Machine-learning estimates, not calculations

* HfZrO4 (space group Pc), one Al atom in place of a host Zr atom adjacent to Co at an interstitial site, an ordered alloy: estimated HSE06 (remark: shallow levels aren't counted) -1/-2 charge-state transition energy above the VBM 5.19 eV
* ZnSe, interstitial Zr atoms with charge +2, zinc-blende: surrogate r2SCAN long-range migration barrier 1.31 eV
* hexagonal GeO2, nearest-neighbor pair of substitutional Mo on the Ge sublattice and F in place of one O atom: ML-estimated HSE06 binding energy for all-neutral constituents 1.26 eV
* α-quartz SiO2, Cu_i defect in the first coordination shell of the Li interstitial: surrogate HSE06 (remark: shallow levels aren't counted) +2/0 thermodynamic level below the CBM 3.4 eV
* crystalline InGaZnO4, with Ga and Zn ordered in rows, one In atom in an interstitial position and Ta on the In sublattice side by side: ML-estimated HSE06 (remark: shallow levels aren't counted) location of ε(+3/+2) above the valence band edge 2.68 eV
* zinc-blende InP (space group F-43m), Ca_In-Ga_P pair: ML-estimated HSE06 binding energy (positive if they attract) (Ca_In(-1) + Ga_P(+1) → Ca_In–Ga_P(0)) 0.66 eV
* BAs (space group F-43m), interstitial Ti diffusion, zinc-blende, charge +2: ML-predicted r2SCAN diffusion barrier 2.54 eV
* monoclinic ZrO2 (space group P21/c), one C atom in an interstitial position directly beside an interstitial Cu atom: ML-estimated HSE06 (remark: shallow levels aren't counted) ε(-1/-3) above the valence band maximum 4.99 eV